ML-HSE predicts that SrZn<sub>9</sub>As<sub>3</sub>P<sub>5</sub>Au<sub>2</sub> (C2, No. 5) (remark: without LO-TO splitting) has a highest zone-center phonon of 350 cm-1.
ML-r²SCAN gives SiGe<sub>6</sub>Mo<sub>3</sub>Au<sub>2</sub>S<sub>24</sub> (P-3, No. 147) (remark: without LO-TO splitting) a highest zone-center phonon of 506 cm-1.